Estimates from a network trained on simulations (not simulated directly):

ML-r2SCAN with HSE06 band edges run on Mg2Y on ZnO(0001) (remark: this method failed a lab check) finished: electron barrier = -0.12 eV